Estimated by a model fitted to DFT

ML-predicted r2SCAN+rVV10 gives fluorite-type DyH₂ (110) on monoclinic SrBi₂O₄ (100) (remark: this method failed a lab check: work of separation) a work of separation W_sep of 0.7 J m⁻². ML-predicted r2SCAN+rVV10 gives Fm-3m ScSe(100) on Pm-3m MgPd(111) a work of separation W_sep of 1.9 J m⁻². ML-predicted r2SCAN+rVV10 predicts that cubic TaC (100) on rhombohedral B (011̄2) (remark: this method failed a lab check: work of separation) has a work of separation W_sep of 2.4 J m⁻². ML-predicted r2SCAN+rVV10 predicts that P6/mmm YbSi2(11-20) on Pnnm Zr2Se(010) has a work of separation W_sep of 2.3 J m⁻². ML-predicted r2SCAN+rVV10 gives orthorhombic V₆Si₅ (010) on tetragonal MoO₂ (001) a work of separation W_sep of 2.9 J m⁻². ML-predicted r2SCAN+rVV10 gives the ZnTiO₃ (0001)/La (001) interface (remark: this method failed a lab check: a work of adhesion's change between two substrates) a work of separation W_sep of 2.2 J m⁻². ML-predicted r2SCAN+rVV10 predicts that α-Ga (111) on α-W (110) has a work of separation W_sep of 3.6 J m⁻². ML-predicted r2SCAN+rVV10 predicts that hexagonal VP (101̄0) on wurtzite-stannite Cu₂MgSiSe₄ (010) (remark: this method failed a lab check: work of separation) has a work of separation W_sep of 0.9 J m⁻². ML-predicted r2SCAN+rVV10 gives 1T-PdTe₂ (0001) on C49 ZrSi₂ (021) a work of separation W_sep of 1.1 J m⁻². ML-predicted r2SCAN+rVV10 gives hexagonal WC (101̄0) on tetragonal BaMoO₄ (001) (remark: this method failed a lab check: work of separation) a work of separation W_sep of 0.5 J m⁻². ML-predicted r2SCAN+rVV10 gives orthorhombic FeAl₆ (001) on α-V₃S (101) a work of separation W_sep of 3.1 J m⁻². ML-predicted r2SCAN+rVV10 gives cubic Ti₂C (110) on α-Al (110) a work of separation W_sep of 3.9 J m⁻². ML-predicted r2SCAN+rVV10 predicts that tetragonal Mo₂B (001) on cubic PtP₂ (100) (remark: this method failed a lab check: work of separation) has a work of separation W_sep of 4.3 J m⁻². ML-predicted r2SCAN+rVV10 predicts that Pm-3m ThTe(110) on Pm-3m HfRu(111) has a work of separation W_sep of 3.5 J m⁻². ML-predicted r2SCAN+rVV10 gives cubic Si (111) on monoclinic HfO₂ (101̄) a work of separation W_sep of 1.8 J m⁻². ML-predicted r2SCAN+rVV10 predicts that TaN (101̄0) (P6̄m2) on cubic GaAs (110) (remark: this method failed a lab check: work of separation) has a work of separation W_sep of 0.5 J m⁻². ML-predicted r2SCAN+rVV10 gives the HfC (001)/CuPd (110) interface (remark: this method has passed no lab check, and failed one on pairs that react) a work of separation W_sep of 2.8 J m⁻². ML-predicted r2SCAN+rVV10 gives δ-Ni₂Si (101) on cubic Li₂Se (111) (remark: this method failed a lab check: work of separation) a work of separation W_sep of 0.9 J m⁻². ML-predicted r2SCAN+rVV10 gives Fm-3m CoSi2(110) on I-42d CuAlS2(110) (remark: this method failed a lab check: work of separation) a work of separation W_sep of 1.5 J m⁻². ML-predicted r2SCAN+rVV10 gives orthorhombic ZrPtGe (001) on α-Pt₂Si (112) a work of separation W_sep of 3 J m⁻². ML-predicted r2SCAN+rVV10 predicts that cubic MgS (100) on tetragonal Ca₃BN₃ (110) has a work of separation W_sep of 0.8 J m⁻². ML-predicted r2SCAN+rVV10 gives Fm-3m Co2MnAl(100) on Fd-3m LaRu2(111) a work of separation W_sep of 3.2 J m⁻². ML-predicted r2SCAN+rVV10 predicts that cubic TbHg (110) on hexagonal PtSn (101̄1) has a work of separation W_sep of 2.8 J m⁻². ML-predicted r2SCAN+rVV10 gives L12 ScRh₃ (111) on trigonal SrMg₂Bi₂ (101̄1) (remark: this method failed a lab check: work of separation) a work of separation W_sep of 1.8 J m⁻². ML-predicted r2SCAN+rVV10 predicts that tetragonal BiOI (001) on TiO₂ (100) (P4₂/mnm) has a work of separation W_sep of 0.2 J m⁻². ML-predicted r2SCAN+rVV10 predicts that orthorhombic Si₂CN₄ (100) on cubic CsHgF₃ (100) has a work of separation W_sep of 1.9 J m⁻². ML-predicted r2SCAN+rVV10 predicts that trigonal V₆C₅ (0001) on cubic Rb₂Te (111) (remark: this method failed a lab check: work of separation) has a work of separation W_sep of 0.4 J m⁻². ML-predicted r2SCAN+rVV10 predicts that hexagonal Ti (101̄1) on orthorhombic Nb₃B₄ (001) has a work of separation W_sep of 4.8 J m⁻². ML-predicted r2SCAN+rVV10 predicts that cubic BAs (111)A on trigonal CaCd₂As₂ (0001) has a work of separation W_sep of 0.5 J m⁻². ML-predicted r2SCAN+rVV10 predicts that rhombohedral LiPb (101̄1) on orthorhombic Nb₂C (100) has a work of separation W_sep of 2.5 J m⁻². ML-predicted r2SCAN+rVV10 predicts that Cmcm AgCuS(100) on Fm-3m Li3Sb(111) has a work of separation W_sep of 0.7 J m⁻². ML-predicted r2SCAN+rVV10 gives orthorhombic TlF (100) on tetragonal Ba₄As₂O (001) a work of separation W_sep of 0.5 J m⁻².